The numbers that follow are not calculations or measurements: all are machine-learned estimates of what the specified method would give. Some random noise has been added.

In the case of a complex of a Ru interstitial and an Au interstitial in Ge, the binding energy (positive if they attract) (between neutral defects) from ML-estimated HSE06 is 1.1 eV.
The binding energy (positive means attraction) for neutral defects that ML-estimated HSE06 assigns to interstitial Ni next to interstitial vanadium in diamond-cubic Ge (Fd-3m) is 1.13 eV.
The incremental interstitial binding energy obtained with ML-estimated HSE06 for one Ti atom in an interstitial position added to a dopant-vacancy complex of composition SeV in elemental silicon-I (remark: all defects neutral) is 2.74 eV.
The value we adopt for the ML-estimated HSE06 E_bind (isolated defects minus complex) for neutral pair from neutral constituents of the Mn_i-Ag_i associate in zinc-blende Si0.5Ge0.5 (F-43m, an ordered alloy) is 0.3 eV.
Density functional theory with ML-estimated HSE06 puts the association energy (positive = bound) for neutral defects for the complex formed by a nickel interstitial defect and a fluorine dopant on a silicon site in zinc-blende SiGe (modeled as an ordered alloy) at 1.83 eV.
For the interstitial trapping energy for a cluster of four Mg substituted next to a vacancy in diamond cubic Si (Fd-3m, no. 227) after capturing one Fe atom in an interstitial position (remark: all defects neutral), the ML-estimated HSE06 value is 2.4 eV.
The ML-estimated HSE06 result for the complex binding energy (neutral defects, isolated defects minus complex) of a ruthenium-on-silicon substitution neighboring fluorine in an interstitial position in zincblende Si0.5Ge0.5 (long-range-ordered alloy) is 1.02 eV.
